# Learned estimates of DFT results for real and hypothetical materials (not calculations)

| compound | symmetry | theory | remark | result |
|---|---|---|---|---|
| triclinic Na3ReO5 | P-1 | ML-r2SCAN0 | - | static dielectric constant 7 |
| orthorhombic Ba2Sc2Se5 | Cmc21 | ML-r2SCAN | - | hole mass 0.9 m_e |
| SmSF(001) covered by GeSe(001), fit 2 | - | ML-r2SCAN+rVV10 with HSE06 band edges | 4f levels left out | valence offset (film less substrate) 1.8 eV |
| amorphous As72Sc17Ta5Ti6 oxide | - | ML-r2SCAN | a learned potential made the glass | formation energy -2.3 eV/atom |